Formula, Symmetry, Method, Hole effective mass [m_0]
BaYAgAsBr₃, "P3̄m1, No. 164", ML-r2SCAN+rVV10, 0.78